Estimates, from a fitted model

For each compound: ML-estimated hardness [gigapascals]; ML-estimated Debye temperature Θ_D [K]; ML-estimated enthalpy of formation from the elements [eV/atom]
Ho5(GeSe)2 is 4.0, 263, -1.42
Si3Rh7 is 8, 375, -0.68
Hg0.4Pd0.6Cr2Se4 is 3.2, 222, -0.61
Gd0.1Lu0.9 is 1.0, 180, -0.12
Zr0.97V0.03Hg2 is 2.3, 197, -0.27
Ba3HfSb5 is 2.6, 192, -0.99
NbCoSb is 6.4, 342, -0.32
Ti0.82Ta0.095Cu0.005Al1.08 is 4.5, 512, -0.40
Ta2TeAlSn2 is 4.5, 276, -0.30
Gd2FeS4 is 3.1, 286, -1.80
Tl9DyTe6 is 1.1, 120, -0.47
Pb2Cr2Te2S3 is 1.7, 196, -0.60
In13P2 is 0.8, 139, -0.08
rhombohedral Au3Sr2Te2 (R-3m, rhombohedral) is 1.6, 160, -0.99
LaNO4 is 1.9, 343, -1.84
YCoC is 8, 411, -0.42
GdPt0.6Zn1.4 is 3.4, 225, -0.74
NiRhSn is 4.8, 298, -0.37
H4N is 0.9, 307, -0.20
La0.45Yb0.55Co0.702As2Pd0.298 is 5.4, 279, -0.91
VCrFeCuNi is 2.4, 421, -0.05
HfNbTiGaZr is 6.4, 265, -0.36
Te6As9Sb is 1.2, 207, -0.06
Cu0.8Ag0.3Pt0.83Pd0.14Bi0.97S2.96 is 1.5, 206, -0.39